Rough figures, taken from calculations and perturbed at random

| Formula | Space group | Case | Method | Result |
|---|---|---|---|---|
| m-HfO2 | - | first-neighbour pair formed by a single Zr atom replacing Hf and Sc on the Hf sublattice | approximate HSE06 | binding energy with pair and constituents neutral -0.02 eV |
| 3C-SiC | F-43m | Al_Si-C_Si pair | approximate HSE06 | binding energy (positive if they attract) (Fermi level at the conduction band's bottom) 0.39 eV |